Estimates for ideal, clean interfaces

[ML-estimated r²SCAN+rVV10] Fm-3m Cu(100) on Cmcm VB(111): W_sep = 3.9 J m⁻²
[ML-estimated r²SCAN+rVV10] rhombohedral TlSbTe2(01-12)/wurtzite-stannite Cu2MgSiSe4(010): W_sep = 0.3 J m⁻²